Sr₄Ca₃Zn₅ (P6₃/mmc) by ML-r2SCAN+rVV10 -> formation energy from the elements -0.15 eV atom⁻¹
La₅Al₂BiO₃ (I4/mmm) by ML-r2SCAN+rVV10 -> formation energy from the elements -2.06 eV atom⁻¹
La₂CoGa₇ (P-4m2) by ML-DFT-r2SCAN -> formation energy from the elements -0.56 eV atom⁻¹
La₈Ni₃FeO₁₆ (C2/m) by ML-DFT-r2SCAN -> formation energy from the elements -2.99 eV atom⁻¹
Y₂Pt₆Si (R-3m) by ML-DFT-r2SCAN -> formation energy from the elements -1.12 eV atom⁻¹
NbFeMo2IrRu (P3m1) by ML-DFT-r2SCAN -> formation energy from the elements -0.13 eV atom⁻¹
LiKV₂Si₄O₁₂ (P2₁/m) by ML-r2SCAN+U -> formation energy from the elements -2.87 eV atom⁻¹
Ca₂MgGa₃ (P-3m1) by ML-DFT-r2SCAN -> formation energy from the elements -0.39 eV atom⁻¹